Rough figures, taken from calculations and perturbed at random

## gallium nitride (GaN), Li-Li pair (Li_Ga–Li_i)
approximate HSE06 results
association energy (> 0 is attractive) for Li_Ga[0] + Li_i[+1] ⇌ (Li_Ga-Li_i)[+1]: 0.74 eV

## sapphire (alumina), C-vacancy pair (C_O–Vac_O)
approximate HSE06 results
remark: the host may rearrange around C_O–v_O(+8); C_O–v_O(+8) may not be converged; C_O(+6) may not be converged
association energy (> 0 is attractive) for C_O[+6] + Vac_O[+2] ⇌ (C_O-Vac_O)[+8]: -3.05 eV